These calculated values have been blurred a little, so none is exact

Formula & Symmetry & Case & Method & Remark & Result \\
\hline
diamond cubic Si & Fd-3m & complex of Ga replacing a Si atom and an extra, interstitial Fe atom & approximate HSE06 & - & energy gain upon Ga_Si(-1) + Fe_i(+1) + h⁺ → Ga_Si–Fe_i(+1) 1.01 eV \\
4H-SiC & - & Al on Si's site next to B on Si's site & approximate HSE06 & - & binding energy (positive if they attract) (between neutral defects) 0.37 eV \\
monoclinic HfO2 & - & interstitial F next to interstitial H & approximate HSE06 & F_i–H_i can rearrange into a lower defect; the host may rearrange around F_i(0); F_i can rearrange into a lower defect & binding energy, neutral complex from neutral partners 5.16 eV \\
HfZrO4 & Pc & C_O-Y_Hf pair, an ordered alloy & approximate HSE06 & - & binding energy for C_O(-2) + Y_Hf(-1) → C_O–Y_Hf(-3) -0.55 eV \\
wurtzite GaN & P63mc & complex of F substituting for N and Ge substituting for Ga at nearest-neighbour separation & approximate HSE06 & - & binding energy (positive if they attract) (F_N(+2) + Ge_Ga(+1) → F_N–Ge_Ga(+3)) -1.16 eV \\
monoclinic ZrO2 & - & Y on the Zr sublattice adjacent to F on the O sublattice & approximate HSE06 & - & binding energy (positive if they attract) (between neutral defects) 5.07 eV \\
α-quartz SiO2 & P3221 & nearest-neighbor pair of an O vacancy and a vacancy on the O site & approximate HSE06 & - & complex binding energy, v_O(-1) + v_O(0) → v_O–v_O(-1) 0.65 eV \\
β-Ga2O3 & C2/m & In at a Ga site next to N replacing an O atom & approximate HSE06 & In_Ga–N_O(+5) can rearrange into a lower defect; the host may rearrange around In_Ga–N_O(+5); In_Ga–N_O(+5) may not be converged & complex binding energy, In_Ga(0) + N_O(+4) + h⁺ → In_Ga–N_O(+5) -1.37 eV \\
alpha-Al2O3 & R-3c & C atom occupying an O site paired with N in place of one O atom & approximate HSE06 & - & binding energy (positive if they attract) (C_O(-1) + N_O(-1) → C_O–N_O(-2)) 0.2 eV \\